Estimates, from a fitted model

Columns: ML-estimated band gap [eV]; ML-estimated bulk modulus [GPa]; ML-estimated melting point [K]; ML-estimated thermal conductivity κ [W/(m K)]; ML-estimated Debye temperature [K]
TbSnTlS₄ (P2₁): 2.0 32.7 1162 0.76 196
BaPO₂(AsO₄): 5.5 68 1360 2.70 393
Sr₀.₇Ca₀.₃H₂O₂ (P-3m1): 6.0 33.2 979 5.5 357
IPBr4: 2.5 8.7 357 0.81 112
Nd0.03Gd0.97Te6Sn4: 0.23 41.5 1123 0.86 183
CsCrS₂: 1.6 44.1 1429 1.57 249
BiSI₀.₂₈Cl₀.₇₂: 1.7 28.3 822 0.76 154
Cs0.25Rb0.75LaCdTe3: 2.0 17.8 1242 0.64 134